# Output of a DFT surrogate

compound; symmetry; theory; formation energy from the elements [eV atom⁻¹]
HgRb4Se3; Cc; ML-r2SCAN+rVV10; -1.08